Neural-network predictions for real and hypothetical materials (not calculations):

Formula & Symmetry & System & Theory & Remark & Result \\
\hline
Mn₃Pt₄Pd & Pmmm & - & ML-r²SCAN & - & estimated bandgap energy 0.00 eV \\
GdCuS₂ (102) & P2₁/c & - & an ML model of the study of adsorption in HSE06+D4 (starting from r²SCAN+rVV10's structures) & - & HSE06-D4 adsorption energy of CO -0.60 eV \\
V₁₂CN₃ (001) & C2/m & - & ML-r²SCAN & - & vacuum work function 4.16 eV \\
ordered K₀.₇₅Na₀.₂₅SnH₃N & Cm & - & ML-HSE & - & estimated bandgap energy 2.01 eV \\
M-fergusonite TbNbO₄ & - & - & ML-r²SCAN & without LO-TO splitting & highest Γ-point phonon frequency 806 cm^-1 \\
ZrNi2Si2 on InGaAs2(110) & - & - & ML-r²SCAN with HSE06 band edges & this method failed a lab check & n-type Schottky barrier height -0.11 eV \\
PrRh3O6 & C2/m & (10-1) surface & ML-r²SCAN & - & E_surf 1.38 J m-2 \\
HfRhTiIn & I4̄m2 & - & ML-r²SCAN & - & bulk modulus K 141 GPa \\
B2 NdHg (111)/rhombohedral RbTmS₂ (0001), fit 2 & - & - & ML-r²SCAN+rVV10 with HSE06 band edges & this method failed a lab check; 4f levels left out & n-type Schottky barrier height 2.35 eV \\
ScGaO₃ & Pna2₁ & - & ML-r²SCAN & - & high-frequency dielectric constant 4.07 \\
amorphous AgGeSeS (atomic ratio Ag:Ge:Se:S = 21:28:10:41) & - & - & ML-r²SCAN+rVV10 & a learned potential made the glass & modulus of elasticity 35.3 GPa \\
Ti2Si & I4/mcm & - & ML-r²SCAN & - & resistivity ρ at 300 K 24.5 μΩ-cm \\